Estimates for ideal, clean interfaces

Fd-3m PrPt2(111) on Pnma BaCO3(001) by ML-predicted r²SCAN+rVV10 (remark: this method failed a lab check: work of separation) → ideal work of separation (W$_{sep}$) 1.21 J m⁻²
film of bcc Nb(111) on cubic AlAs(110) by ML-predicted r²SCAN+rVV10 (remark: this method failed a lab check: work of separation) → ideal work of separation (W$_{sep}$) 3.04 J m⁻²
film of hexagonal Cd(10$\bar{1}$0) on orthorhombic Sc$_{2}$Te$_{3}$(001) by ML-predicted r²SCAN+rVV10 (remark: this method failed a lab check: work of separation) → ideal work of separation (W$_{sep}$) 0.53 J m⁻²
Pm-3m Sc3InN(110) on Fd-3m LaRh2(110) by ML-predicted r²SCAN+rVV10 → ideal work of separation (W$_{sep}$) 3.06 J m⁻²